Y3Rh2Zn9 (Immm, no. 71)
functional: ML-r²SCAN
ωp,min: 2.83 eV